V3Si contact to GaN(0001) | ML-r²SCAN with HSE06 band edges (remark: this method failed a lab check) | hole barrier: 2.72 eV
LaH2 contact to diamond(110) | ML-r²SCAN with HSE06 band edges (remark: this method failed a lab check) | hole barrier: 1.22 eV
Ni3Ge contact to ZnS(110) | ML-r²SCAN with HSE06 band edges (remark: this method failed a lab check) | hole barrier: 1.89 eV
Nb2Se3 contact to Si(110) | ML-r²SCAN with HSE06 band edges (remark: this method failed a lab check) | hole barrier: 0.75 eV
ZrCu5 contact to InP(100) | ML-r²SCAN with HSE06 band edges (remark: this method failed a lab check) | hole barrier: 1.12 eV
Rh contact to AlN(000-1) | ML-r²SCAN with HSE06 band edges (remark: this method failed a lab check) | hole barrier: 2.39 eV
ZrIr3 contact to c-BN(110) | ML-r²SCAN with HSE06 band edges (remark: this method failed a lab check) | hole barrier: 2.71 eV
W2B contact to Si(100), with segregated Al | ML-r²SCAN with HSE06 band edges (remark: this method failed a lab check) | hole barrier: 0.62 eV
YIr contact to AlN(0001) | ML-r²SCAN with HSE06 band edges (remark: this method failed a lab check) | hole barrier: 3.11 eV
LaZn4 contact to GaP(100) | ML-r²SCAN with HSE06 band edges (remark: this method failed a lab check) | hole barrier: 1.26 eV
V3Rh on GaAs(001) | ML-r²SCAN with HSE06 band edges (remark: this method failed a lab check) | hole barrier: 0.51 eV
PdSb2 contact to Si(110) | ML-r²SCAN with HSE06 band edges (remark: this method failed a lab check) | hole barrier: 0.45 eV
TiIr3 contact to SiGe(110) | ML-r²SCAN with HSE06 band edges (remark: this method failed a lab check) | hole barrier: 0.29 eV
YIr contact to F-terminated diamond(110) | ML-r²SCAN with HSE06 band edges (remark: this method failed a lab check) | hole barrier: 4.58 eV
ScRe2 on Si(110) | ML-r²SCAN with HSE06 band edges (remark: this method failed a lab check) | hole barrier: 0.75 eV
FeCo2Si contact to diamond(100) | ML-r²SCAN with HSE06 band edges (remark: this method failed a lab check) | hole barrier: 0.92 eV